# Properties predicted by machine learning for materials that may not exist (not first-principles results)

Calculations on Ag1 Bi1 C2 W4 in P-6m2, hexagonal with ML-r2SCAN yield an estimated band gap of 0.00 eV.
With ML-HSE06+SOC, we obtain for InGaAs (In fraction 0.875)/GaP grown on In0.25Ga0.75As(001) (remark: this method failed a lab check) a conduction band offset (second layer relative to the first layer) of 0.56 eV.